TaRb3Po2S2 (Fmm2) / ML-r²SCAN+rVV10 / shear modulus 6.8 GPa